Estimated by a model fitted to DFT

- P-4m2 AlInP2(001) [zincblende (100)] on Pm-3m SrZrO3(110): ML-estimated r2SCAN+rVV10 work of separation W_sep 0.78 J/m^2
- P42/mnm TaO2(100) on R-3m Y2C(0001): ML-estimated r2SCAN+rVV10 work of separation W_sep 2.41 J/m^2
- In(101) on top of ZrSi(111) (FeB structure): ML-estimated r2SCAN+rVV10 (remark: this method has passed no lab check, and failed one on pairs that react) work of separation W_sep 1.64 J/m^2
- PtSi(011) on top of Ac(111): ML-estimated r2SCAN+rVV10 work of separation W_sep 2.83 J/m^2
- RuO2(100) on top of BiGaO3(001): ML-estimated r2SCAN+rVV10 (remark: this method failed a lab check: work of separation) work of separation W_sep 1.16 J/m^2
- MgSb2O6(001) on top of ZrGeO4(001): ML-estimated r2SCAN+rVV10 work of separation W_sep 2.99 J/m^2
- Zr5Te4(100) on top of Ca3PN(110): ML-estimated r2SCAN+rVV10 (remark: this method failed a lab check: work of separation) work of separation W_sep 0.42 J/m^2
- Cmce KO(110) on Fm-3m Na2O(110): ML-estimated r2SCAN+rVV10 work of separation W_sep 0.55 J/m^2